Approximate values: calculated results with some random noise added.

The entry for the Al0.5625Ga0.4375As0.125P0.875/AlGaP (Al fraction 0.4375) heterojunction, strained to GaP (001) records the approximate HSE06 + spin-orbit coupling E_c(second layer) - E_c(first layer) as 0.3 eV.
What does approximate HSE06 + spin-orbit coupling give for the E_c(second layer) - E_c(first layer) of the SiGe (Ge fraction 0.65625)/SiGe (Ge fraction 0.8125) heterojunction, strained to Si0.25Ge0.75 (001)? 0.1 eV.
For the E_c(second layer) - E_c(first layer) for In0.375Al0.0625Ga0.5625As/GaAs on GaAs(001), the approximate HSE06 + spin-orbit coupling value is about 0.62 eV.
What does approximate HSE06 + spin-orbit coupling give for the E_c(second layer) - E_c(first layer) of In0.25Ga0.75N/In0.375Al0.625N on ZnO(0001)? 0.20 eV.
The E_c(second layer) - E_c(first layer) obtained with approximate dielectric-dependent hybrid + spin-orbit coupling for the β-(Al0.375Ga0.625)2O3/β-(Al0.25Ga0.75)2O3 heterojunction, strained to β-Ga2O3 (001) is about -0.3 eV.
In the case of the MgSeTe (Te fraction 0.0625)/Hg0.125Cd0.875S0.4375Se0.5625 heterojunction, strained to InP (001), the E_c(second layer) - E_c(first layer) from approximate HSE06 + spin-orbit coupling is about -1.7 eV.
Here the E_c(second layer) - E_c(first layer) for the SrZr0.5Sn0.5O3/Ba0.5Ca0.5Hf0.75Ge0.25O3 heterojunction, strained to LaInO3 (001) (remark: this method failed a lab check: barrier for electrons) is given by approximate dielectric-dependent hybrid + spin-orbit coupling as -0.69 eV.
With exchange and correlation described by approximate dielectric-dependent hybrid + spin-orbit coupling, the E_c(second layer) - E_c(first layer) for β-Al0.75Ga1.25O3/β-Al1.25Ga0.75O3 on β-Al0.25Ga1.75O3(001) is 0.6 eV.
[approximate dielectric-dependent hybrid + spin-orbit coupling] The E_c(second layer) - E_c(first layer) for the β-Al0.5In0.5GaO3/β-Al0.25In0.25Ga1.5O3 heterojunction, strained to β-Ga2O3 (010) is -0.07 eV.
For a system consisting of the AlGaSb (Al fraction 0.4375)/In0.25Al0.375Ga0.375As0.0625Sb0.9375 heterojunction, strained to InAs0.5625Sb0.4375 (001), the approximate HSE06 + spin-orbit coupling E_c(second layer) - E_c(first layer) is -0.4 eV.
